Surrogate-model predictions

diamond cubic Si (space group Fd-3m), Au on Si's site next to interstitial N by ML-estimated HSE06 (remark: shallow levels aren't counted) -> acceptor level (-/0) below Ec 0.41 eV
theta-aluminium oxide (space group C2/m, monoclinic), Sb–Be complex (Sb_Al–Be_Al) by surrogate HSE06 -> E_bind (positive = bound) for neutral pair from neutral constituents 3.38 eV
ferroelectric orthorhombic hafnium dioxide, Ta–Sc complex (Ta_Hf–Sc_Hf) by surrogate HSE06 -> E_bind (positive = bound) for (Sc_Hf-Ta_Hf)⁵⁻ from Sc_Hf⁻ + Ta_Hf⁴⁻ -0.42 eV
β-carborundum, O–Ge complex (O_C–Ge_Si) by estimated HSE06 -> E_bind (positive = bound) for neutral pair from neutral constituents 0.31 eV
2H-tungsten(IV) selenide (space group P6₃/mmc, hexagonal), Re–Ge complex (Re_W–Ge_W) by estimated HSE06 (remark: shallow levels aren't counted) -> acceptor ionization energy (-/0) 0.35 eV
GaN (gallium(III) nitride), Y–Si complex (Y_Ga–Si_N) by ML-predicted HSE06 (remark: shallow levels aren't counted) -> acceptor ionization energy (-/0) 1.75 eV
tetragonal zirconium oxide (space group P4₂/nmc, tetragonal), diffusion of the Ti_Zr-V_Zr complex, q = -4 by ML-estimated HSE06 -> migration barrier 2.92 eV
wurtzite ZnO (space group P63mc), Mo on Zn's site next to Na on Zn's site by estimated HSE06 -> E_bind (positive = bound) for (Mo_Zn-Na_Zn)⁺ from Mo_Zn²⁺ + Na_Zn⁻ 0.99 eV
InP (indium(III) phosphide), vacancy–Cu complex (V_In–Cu_In) by ML-estimated HSE06 (remark: shallow levels aren't counted) -> acceptor ionization energy (-/0) 0.44 eV
α-calcium difluoride, Si–Cd complex (Si_Ca–Cd_Ca) by ML-predicted HSE06 -> E_bind (positive = bound) for n-type limit, EF = Ec 0.14 eV
monoclinic gallia, Mo–Mg complex (Mo_Ga–Mg_Ga) by ML-estimated HSE06 -> E_bind (positive = bound) for (Mg_Ga-Mo_Ga)⁺ from Mg_Ga⁻ + Mo_Ga²⁺ 0.87 eV
sinoite (disilicon dinitride oxide), Cr–Se complex (Crᵢ–Se_N) by estimated HSE06 -> E_bind (positive = bound) for n-type limit, EF = Ec -0.13 eV
rutile germanium oxide, N–La complex (N_O–La_Ge) by ML-estimated HSE06 -> E_bind (positive = bound) for (La_Ge-N_O)²⁺ from La_Ge⁰ + N_O²⁺ 2.44 eV
anatase titania (space group I4₁/amd, tetragonal), interstitial W (Wᵢ) diffusion, q = +3 by surrogate r2SCAN -> migration barrier 1.73 eV
zircon-type hafnium orthosilicate, Na–Lu complex (Na_Hf–Lu_Hf) by estimated HSE06 -> E_bind (positive = bound) for (Lu_Hf-Na_Hf)⁰ from Lu_Hf⁻ + Na_Hf⁺ 0.44 eV
ZrSiO4 (space group I41/amd), P on Si's site next to S on O's site by ML-estimated HSE06 (remark: shallow levels aren't counted) -> transition level (3+/5+) above Ev 0.49 eV